Calculated results with some random noise added

ferroelectric orthorhombic hafnium oxide, C_O by approximate HSE06 (remark: the host may rearrange around C_O(+4)) -> charge-state transition level (4+/3+) referenced to the VBM 2.3 eV